orthorhombic HgP₂ (Pna2₁, no. 33) was studied in ML-HSE06, where its ε∞ equals 10.6.
Within ML-HSE06 with spin–orbit coupling, an In₀.₁₈₇₅Al₀.₂₅Ga₀.₅₆₂₅As/In₀.₉₃₇₅Al₀.₀₆₂₅P heterostructure on a (001) GaAs substrate (remark: this method failed a lab check) is found to have a conduction-band offset (In₀.₉₃₇₅Al₀.₀₆₂₅P minus In₀.₁₈₇₅Al₀.₂₅Ga₀.₅₆₂₅As) of -0.15 eV.
monoclinic La₆Cu₃Ge₅ (Cm, no. 8) was studied in ML-r²SCAN, where its ΔHf equals -0.74 eV/atom.
Within ML-HSE06, the (100) surface of LaTaO4 (C2/c) (from the bulk band edges) is found to have an ionisation energy of 7.45 eV.
glassy Y₀.₅₉Mo₀.₀₈Si₀.₃₃ (ρ = 2.118 g/cm³) was studied in ML-r²SCAN+rVV10 (remark: a learned potential made the glass), where its formation energy equals -0.37 eV/atom.
Within ML-r²SCAN, manganese dissolved at low concentration in tetragonal Sn (I4₁/amd, no. 141) is found to have an impurity solution energy relative to its pure element of 0.54 eV.
Within ML-r²SCAN+rVV10, bilayer VIrTe4 (remark: this method failed a lab check) is found to have a separation work of 0.413 J m-2.
Within ML-HSE06, monoclinic Ba₃ScRhO₆ (Pc, no. 7) is found to have an ε∞ of 4.38.
an amorphous SiO₂/HfO₂ gate stack with 50% Po–50% Ra oxide dipole layer was studied in ML-r²SCAN (remark: a learned potential made the glass; this method failed a lab check; the HfO2 is largely crystalline), where its Vth shift equals -1.317 V.
Within ML-r²SCAN, hexagonal TiNb₂B₆ (P6₃/m, no. 176) is found to have a resistivity ρ at 300 K of 8.7 uOhm cm.
Ga₀.₁₄As₀.₄₅Sb₀.₂₆Se₀.₁₅ glass was studied in ML-r²SCAN+rVV10 (remark: a learned potential made the glass), where its gravimetric density equals 5.35 g/cm3.
Within ML-r²SCAN, a single P ↔ V site swap in orthorhombic VNi₃P₃ (Pbca, no. 61) (charge: 0) is found to have a ΔE for site exchange of a nearby atom pair of 3.13 eV.
Within ML-r²SCAN, with HSE06's ε∞, Mn6SnBi2O17 (C2/c) is found to have a total (electronic + ionic) dielectric constant of 26.9.
Within ML-r²SCAN, an amorphous SiO₂/HfO₂ gate stack with 75% Mo–25% Al oxide dipole layer (remark: a learned potential made the glass; this method failed a lab check; the HfO2 is largely crystalline) is found to have a Vth shift of -0.076 V.
Zr₀.₆₄Hf₀.₃₆O₂ glass was studied in ML-r²SCAN+rVV10 (remark: a learned potential made the glass), where its gravimetric density equals 6.96 g/cm3.
Within ML-r²SCAN+rVV10, Si₀.₁₆Se₀.₅₇S₀.₂₇ glass (remark: a learned potential made the glass) is found to have a modulus of elasticity in tension of 10.8 GPa.